ML estimates for materials that may not exist (not calculations)

| formula | method | remark | density [g/cm³] |
|---|---|---|---|
| amorphous Bi14Ga10Se76 | ML-r2SCAN+rVV10 | a learned potential made the glass | 4.98 |